Estimates, from a fitted model

Exercise 4. Use the fact that the ML-estimated average atomic volume of KFeBiCl6 is 26.3 Å³. This thesis concerns InSr2Ti3, which has an ML-estimated volume per atom of 26.5 Å³.